ML-DFT-r2SCAN gives cesium silver bismuth telluride (CsAg₂BiTe) in #1 a cohesive energy of 2.59 eV/atom.
ML-DFT-r2SCAN gives EuRu2Sb2 in I4/mmm a cohesive energy of 4.55 eV/atom.
ML-r2SCAN+rVV10 predicts that C₂₀H₁₂Se₂O₈ in #2 has a cohesive energy of 5.25 eV/atom.
ML-DFT-r2SCAN predicts that calcium nickel gallium germanide (CaNiGa₃Ge) in #107 has a cohesive energy of 3.61 eV/atom.
ML-DFT-r2SCAN gives Hf₄SnSiC₂ in #187 a cohesive energy of 6.96 eV/atom.
ML-DFT-r2SCAN predicts that the Ca-La-Au compound CaLaAu₂ in #11 has a cohesive energy of 4.13 eV/atom.
ML-DFT-r2SCAN gives Sc2ZrZn3 in P-3m1 a cohesive energy of 3.35 eV/atom.
ML-r2SCAN+rVV10 predicts that thallium cesium protactinium bromide (TlCsPaBr₆) in #163 has a cohesive energy of 3.73 eV/atom.
ML-DFT-r2SCAN predicts that hafnium zirconium zinc germanide (Hf₆Zr₂Zn₃Ge₂) in #38 has a cohesive energy of 5.19 eV/atom.
ML-DFT-r2SCAN predicts that the Ca-Cr-Sn compound Ca₃Cr₄Sn₄ in #217 has a cohesive energy of 3.29 eV/atom.
ML-DFT-r2SCAN predicts that the Ca-Pt compound Ca₂Pt₁₇ in #166 has a cohesive energy of 5.66 eV/atom.
ML-r2SCAN+rVV10 gives sodium indium thorium bromide (NaInThBr₆) in #163 a cohesive energy of 3.74 eV/atom.